To the reader: each result here is what a machine-learned model estimates the named functional would give, not a calculation or measurement. Some random noise has been added.

ML-estimated r2SCAN+rVV10 predicts the relaxed work of separation (cost per unit area of detaching the film, with the impurity on the more favourable face) for a film of Pd(001) on Sr-ended SrSnO<sub>3</sub>(010) with 4.6 atoms of fluorine per square nanometre at the interface (remark: this method failed a lab check: a work of adhesion's change between two substrates) to be 1.4 J m⁻².
The segregation energy (best interface site versus semiconductor bulk, negative values favour pile-up) obtained with ML-estimated DFT (r2SCAN) for the aluminum-on-Ge substitution at the buried interface of Mo<sub>3</sub>Ge (A15)-covered Ge(110) (remark: an idealized interface) is -0.8 eV.
When a La–Ru defect pair (La_Si–Ru_Si) in zinc-blende Si0.5Ge0.5 (ordered alloy structure) is treated with ML-estimated hybrid DFT (HSE06), the pairing energy for neutral defects (positive if bound) is about 0.6 eV.
With the ML-estimated DFT (r2SCAN) functional, the segregation energy (minimum dopant energy over interface sites minus its energy within the semiconductor) for one carbon atom in place of a host Si atom sitting between the Hf<sub>3</sub>Si<sub>2</sub> film and the Si(100) surface (remark: an idealized interface) works out to about -0.95 eV.
In the case of indium substituting for Si at the interface of Si(100) with an overlayer of Y<sub>3</sub>Au<sub>2</sub> (remark: an idealized interface), the segregation energy (best interface site versus semiconductor bulk, negative values favour pile-up) from ML-estimated DFT (r2SCAN) is -1.3 eV.
The ML-estimated DFT (r2SCAN) data give the segregation energy (minimum dopant energy over interface sites minus its energy within the semiconductor) for an interface between CuZn and Ge(111) containing one iron atom in an interstitial position (remark: an idealized interface) as about -1.6 eV.
Entry for a Ru_Si-Fe_i pair in zinc-blende Si0.5Ge0.5 (ordered alloy): ML-estimated hybrid DFT (HSE06) binding energy (positive if they attract) (between neutral defects) = 1.42 eV.
The ML-estimated hybrid DFT (HSE06) number for the binding energy (positive if they attract) (between neutral defects) of B on Ge's site next to interstitial Nb in zinc-blende SiGe (F-43m, an ordered alloy) is 1.1 eV.
If ML-estimated r2SCAN+rVV10 is used for the Pt(001)/Hf-ended SrHfO<sub>3</sub>(010) interface with 10.5 atoms/nm² of fluorine (remark: this method failed a lab check: a work of adhesion's change between two substrates), the resulting work of adhesion (energy per area to part the interface into relaxed surfaces, leaving the impurity where the energy is lower) is 1.90 J m⁻².
Next is Pb(111) on HfGeO<sub>4</sub>(112) with 3.9 atoms/nm² of manganese between them (remark: this method failed a lab check: a work of adhesion's change between two substrates), where ML-estimated r2SCAN+rVV10 puts the work of separation (relaxed separated slabs minus the joined interface, per unit area, with the impurity on its preferred side) at 1.4 J m⁻².
For Bi_Cu–Sᵢ in cuprite (Cu₂O), ML-estimated hybrid DFT (HSE06) gives the binding energy (positive if they attract) (between neutral defects) as 2.30 eV.
For the complex binding energy for neutral defects (positive if bound) for Mn on Si's site next to S on Si's site in diamond cubic Si (Fd-3m), the ML-estimated hybrid DFT (HSE06) value is 2.29 eV.
In ML-estimated hybrid DFT (HSE06), the binding energy (positive if they attract) (between neutral defects) associated with a Ta atom occupying a Hf lattice site adjacent to interstitial Ru in monoclinic hafnium(IV) oxide is 1.0 eV.
For interstitial chromium sitting between the ZrVSi film and the Si(100) surface (remark: an idealized interface), the ML-estimated DFT (r2SCAN) segregation energy (dopant energy at the best interface site minus that inside the semiconductor) is -1.9 eV.
System: a monovacancy with one Sn and one S substituted in its first shell in diamond-cubic Ge (Fd-3m, no. 227); functional: ML-estimated hybrid DFT (HSE06); total complex binding energy (summed formation energies of the neutral constituents minus that of the neutral cluster): 3.10 eV.
